Ba2Ti3O8 [Cmmm, #65], pair of Ba_Ti and Ti_Ba antisite defects, charge: 0
functional: ML-r²SCAN
ΔE for site exchange of a nearby atom pair: 5.77 eV

YNi2Ir [Fm-3m, #225], pair of Ir_Ni and Ni_Ir antisite defects, charge: 0
functional: ML-r²SCAN
ΔE for site exchange of a nearby atom pair: 0.07 eV

Ag12Au3Ga [P4/mmm], Ag and Au on each other's sites, charge: 0
functional: ML-r²SCAN
ΔE for site exchange of a nearby atom pair: -0.04 eV

Rh2Ir [P63/mmc, #194], pair of Ir_Rh and Rh_Ir antisite defects, charge: 0
functional: ML-r²SCAN
ΔE for site exchange of a nearby atom pair: 0.09 eV